Machine-learning estimates, not calculations

At the ML-predicted HSE06 level, S at a site normally held by O as a nearest neighbour of the W-on-Sc substitution in bixbyite Sc2O3 (remark: shallow levels aren't counted) shows a +5/+3 thermodynamic level below the CBM of 4.61 eV.